Rough figures, taken from calculations and perturbed at random

At the approximate HSE06 level, an empty In lattice site immediately neighbouring a single Mg atom replacing In in cubic In2O3 (remark: Mg_In–v_In(+2) can rearrange into a lower defect; the host may rearrange around Mg_In–v_In(+2); the host may rearrange around Mg_In(+1); v_In(+2) can rearrange into a lower defect; the host may rearrange around v_In(+2)) shows a binding energy evaluated at the host's own trapped hole's level of 0.59 eV. According to approximate HSE06, substitutional oxygen on the nitrogen sublattice beside a Mg_B substitution in c-BN has a neutral binding energy of 6.81 eV. At the approximate HSE06 level, In on Ga's site next to a vacancy of Ga in wurtzite GaN (remark: In_Ga–v_Ga can rearrange into a lower defect) shows an energy released by the reaction In_Ga(0) + v_Ga(-3) → In_Ga–v_Ga(-3) of 0.25 eV. At the approximate HSE06 level, Si on Hf's site next to Y on Hf's site in polar orthorhombic HfO2 shows a binding energy (attraction positive) for Si_Hf(-2) + Y_Hf(-1) → Si_Hf–Y_Hf(-3) of 0.1 eV.